Estimates, from a fitted model

# ML-estimated formation enthalpy [eV per atom]; ML-estimated thermal conductivity [W/(m K)]; ML-estimated elastic modulus [GPa]; ML-estimated Debye characteristic temperature [K]; ML-estimated highest optical mode frequency [cm^-1]
Cs2SiBr6 | -1.51 0.437 13.6 113 380
CrSO4 | -1.83 6.0 122 527 1200
ZnI2Cl4 | -0.69 0.79 12.9 123 370
NH4FO4 | -0.55 1.28 18.6 291 3700
Ru2Au | 0.20 46.4 269 345 240
Ag2Te2O7 | -0.84 3.29 76 282 740
SiH4 | 0.03 6.9 7.5 221 2500
Y2FeB4 | -0.62 7.2 273 622 780
Mg2CdS3 | -1.37 3.64 52 293 360
Ca10Si3P6Cu3F20 | -3.02 1.53 93 420 680
cubic Ga2RuNi (#221) | -0.45 44.2 202 389 250
ErGaO3 | -3.14 7.0 224 486 690
Cr3Bi2 | 0.07 2.43 78 208 260
K6Fe2O5 | -1.56 1.89 37.7 280 560
Rb9Fe2P5 | -0.46 1.00 19.7 163 420
AsF3 | -2.19 1.29 16.8 186 690
FeSi6 | -0.11 9.2 218 670 480
CaFe3AgSb3P | -0.34 1.56 124 303 360
Hf5O2 | -1.71 6.9 209 299 440
SrCl2O6 | -0.87 1.69 32.1 269 1000
Li3FeF6 | -2.95 3.29 81 500 650
H3NiO5V | -1.55 2.82 87 476 2500
Cs3Mg2H7 | -0.35 1.86 26.7 224 1200
Nd5Y11O24 | -3.87 4.65 166 439 600
NdFeNi3.95Cu0.05 | -0.24 19.3 137 330 280
Ti3Si2 | -0.81 18.9 253 592 470
BiRhO3 | -1.12 3.80 158 347 620
CsTmSCl2O3 | -2.35 1.06 26.1 184 1000
NBr3 | 0.20 1.33 13.0 121 790
H4Na3Ni2O8P | -1.70 1.79 76 470 2800
SbO | -1.20 3.54 59 255 560
NbAl2 | -0.40 25.7 231 526 410